Estimates for ideal, clean interfaces

ML-r2SCAN+rVV10 gives the NiSi(001) (Pnma)/LuPd(100) (Pm-3m) interface a work of separation of 3.52 J/m².
ML-r2SCAN+rVV10 gives the LiO(0001) (P6_3/mmc)/Ba3Nb2O8(0001) (R-3m) interface a work of separation of 1.54 J/m².
ML-r2SCAN+rVV10 gives the ScGe2(010) (Cmcm)/RbCaF3(110) (Pm-3m) interface (remark: this method failed a lab check: work of separation) a work of separation of 1.03 J/m².
ML-r2SCAN+rVV10 gives the LiTl(110) (Pm-3m)/AlTi4N3(0001) (P6_3/mmc) interface a work of separation of 2.56 J/m².
ML-r2SCAN+rVV10 predicts that the GeO2(110) (rutile structure)–Cu(001) interface (remark: this method failed a lab check: a work of adhesion's change between two substrates) has a work of separation of 1.48 J/m².
ML-r2SCAN+rVV10 predicts that the Pd(110) (Fm-3m)/Mo5Si3(110) (I4/mcm) interface has a work of separation of 4.89 J/m².
ML-r2SCAN+rVV10 gives the ZrO2(110) (Fm-3m)/SrZn2P2(0001) (P-3m1) interface a work of separation of 1.24 J/m².
ML-r2SCAN+rVV10 predicts that the La(0001) (P6_3/mmc)/Nb2Se(100) (C2/m) interface has a work of separation of 2.12 J/m².
ML-r2SCAN+rVV10 gives the ZrH2(112) (I4/mmm)/InGaO3(10-12) (P6_3/mmc) interface (remark: this method failed a lab check: work of separation) a work of separation of 2.57 J/m².
ML-r2SCAN+rVV10 gives F-43m InSb(111)A on P-3m1 SrMg2Bi2(0001) a work of separation of 0.87 J/m².
ML-r2SCAN+rVV10 gives Fm-3m Al(111) on P213 OsSi(100) (remark: this method failed a lab check: work of separation) a work of separation of 3.72 J/m².
ML-r2SCAN+rVV10 gives P63/mmc Be(0001) on R-3m Ba2NF(01-12) (remark: this method failed a lab check: work of separation) a work of separation of 0.84 J/m².
ML-r2SCAN+rVV10 predicts that the Pb3O4(100) (Pbam)/Ca3AsN(100) (Pnma) interface has a work of separation of 1.53 J/m².
ML-r2SCAN+rVV10 predicts that the Ti3InN(100) (Pm-3m)/WSi2(101) (I4/mmm) interface has a work of separation of 3.52 J/m².
ML-r2SCAN+rVV10 predicts that the Zr5Al3C(10-10) (P6_3/mcm)/TaIr3(100) (Pm-3m) interface has a work of separation of 5.64 J/m².
ML-r2SCAN+rVV10 gives the BAs(100) (F-43m)/Ba3MgNb2O9(11-20) (P-3m1) interface a work of separation of 1.71 J/m².